Within ML-r²SCAN shifted to the HSE06 gap, rhombohedral ThHg2PbF12 (R-3) is found to have a threshold energy for direct absorption of 10 per micrometer of 4.84 eV.
orthorhombic Ca3ZnGa4O10 (Pca21) was studied in ML-r²SCAN shifted to the HSE06 gap, where its threshold energy for direct absorption of 10 per micrometer equals 5.48 eV.
triclinic Mn3TeI3Br4 (P-1) was studied in ML-r²SCAN+U+rVV10 shifted to the HSE06 gap, where its threshold energy for direct absorption of 10 per micrometer equals 1.97 eV.
hexagonal Se5H6N4OS (P63) was studied in ML-r²SCAN+rVV10 shifted to the HSE06 gap, where its threshold energy for direct absorption of 10 per micrometer equals 3.41 eV.
Within ML-r²SCAN+rVV10 shifted to the HSE06 gap, triclinic Sr3BiAs (P-1) is found to have a threshold energy for direct absorption of 10 per micrometer of 1.85 eV.
monoclinic Ca6Pu3Ru3W2O24 (C2/c) was studied in ML-r²SCAN shifted to the HSE06 gap, where its threshold energy for direct absorption of 10 per micrometer equals 1.89 eV.
orthorhombic Sr5Be5Cd2Cl24 (Fdd2) was studied in ML-r²SCAN+U+rVV10 shifted to the HSE06 gap, where its threshold energy for direct absorption of 10 per micrometer equals 6.58 eV.
cubic Cs3SO4F (P-43m) was studied in ML-r²SCAN+rVV10 shifted to the HSE06 gap, where its threshold energy for direct absorption of 10 per micrometer equals 8.24 eV.
Within ML-r²SCAN shifted to the HSE06 gap, YTiZrO6 (C2/c) is found to have a threshold energy for direct absorption of 10 per micrometer of 2.81 eV.
Within ML-r²SCAN shifted to the HSE06 gap, trigonal K3Sc(NO4)2 (P-3m1) is found to have a threshold energy for direct absorption of 10 per micrometer of 6.51 eV.
monoclinic La24In7BO48 (Cm) was studied in ML-r²SCAN shifted to the HSE06 gap, where its threshold energy for direct absorption of 10 per micrometer equals 5.28 eV.
Within ML-r²SCAN+rVV10 shifted to the HSE06 gap, monoclinic CsRbVS3 (C2/m) is found to have a threshold energy for direct absorption of 10 per micrometer of 3.12 eV.
Tl3NbS4 (I-43m) was studied in ML-r²SCAN+rVV10 shifted to the HSE06 gap, where its threshold energy for direct absorption of 10 per micrometer equals 3.39 eV.
orthorhombic C4H5N3 (Cmc21) was studied in ML-r²SCAN+rVV10 shifted to the HSE06 gap, where its threshold energy for direct absorption of 10 per micrometer equals 6.24 eV.
monoclinic RbH2BrF8 (C2/m) was studied in ML-r²SCAN shifted to the HSE06 gap, where its threshold energy for direct absorption of 10 per micrometer equals 5.36 eV.
Within ML-r²SCAN+U+rVV10 shifted to the HSE06 gap, monoclinic Nb2OF7 (Pc) is found to have a threshold energy for direct absorption of 10 per micrometer of 1.99 eV.
Within ML-r²SCAN+U shifted to the HSE06 gap, PbTe2O7 (R-3) is found to have a threshold energy for direct absorption of 10 per micrometer of 4.11 eV.
Within ML-r²SCAN+rVV10 shifted to the HSE06 gap, monoclinic La2GeBr8 (C2/m) is found to have a threshold energy for direct absorption of 10 per micrometer of 3.90 eV.
triclinic La12OCl34 (P-1) was studied in ML-r²SCAN shifted to the HSE06 gap, where its threshold energy for direct absorption of 10 per micrometer equals 6.03 eV.
Within ML-r²SCAN shifted to the HSE06 gap, trigonal Rb2HfF6 (P-3m1) is found to have a threshold energy for direct absorption of 10 per micrometer of 9.93 eV.
Within ML-r²SCAN+rVV10 shifted to the HSE06 gap, tetragonal ordered CsIn0.5Ga0.5Te2 (I-4) is found to have a threshold energy for direct absorption of 10 per micrometer of 2.72 eV.
Within ML-r²SCAN+rVV10 shifted to the HSE06 gap, monoclinic KBAs (C2/m) is found to have a threshold energy for direct absorption of 10 per micrometer of 2.55 eV.
Li2IrO3 (P-1) was studied in ML-r²SCAN shifted to the HSE06 gap, where its threshold energy for direct absorption of 10 per micrometer equals 1.35 eV.
Within ML-r²SCAN shifted to the HSE06 gap, tetragonal Ca2Si7O16 (P-4b2) is found to have a threshold energy for direct absorption of 10 per micrometer of 8.31 eV.
Within ML-r²SCAN+U shifted to the HSE06 gap, monoclinic ZnCrBiF6 (Cc) is found to have a threshold energy for direct absorption of 10 per micrometer of 5.48 eV.
Ga2Te2ICl (Cm) was studied in ML-r²SCAN+rVV10 shifted to the HSE06 gap, where its threshold energy for direct absorption of 10 per micrometer equals 3.15 eV.
monoclinic C14H16Br2OPd (P21/c) was studied in ML-r²SCAN+rVV10 shifted to the HSE06 gap, where its threshold energy for direct absorption of 10 per micrometer equals 3.82 eV.
monoclinic AgPtHf2F11 (C2/m) was studied in ML-r²SCAN shifted to the HSE06 gap, where its threshold energy for direct absorption of 10 per micrometer equals 5.45 eV.
Within ML-r²SCAN+rVV10 shifted to the HSE06 gap, monoclinic K2H2Po (C2/c) is found to have a threshold energy for direct absorption of 10 per micrometer of 3.83 eV.
Na2USe2S6 (C2/m) was studied in ML-r²SCAN+rVV10 shifted to the HSE06 gap, where its threshold energy for direct absorption of 10 per micrometer equals 2.81 eV.
Within ML-r²SCAN+U shifted to the HSE06 gap, trigonal VFeW2O8 (P-3m1) is found to have a threshold energy for direct absorption of 10 per micrometer of 2.08 eV.
trigonal HgRe2O8 (P-3m1) was studied in ML-r²SCAN shifted to the HSE06 gap, where its threshold energy for direct absorption of 10 per micrometer equals 5.13 eV.